Surrogate-model predictions

| crystal | symmetry | case | theory | remark | charge-state transition level (2+/3+) referenced to the VBM [eV] |
|---|---|---|---|---|---|
| monoclinic hafnium(IV) oxide | P21/c | Fe–Mg complex (Fe_i–Mg_Hf) | ML-predicted HSE06 hybrid DFT | shallow levels aren't counted | 0.04 |